Estimated by a model fitted to DFT

monoclinic HfO2 (P21/c), interstitial Be next to interstitial H by estimated HSE06 (remark: shallow levels aren't counted) → +3/+1 charge-state transition energy above the VBM 3.16 eV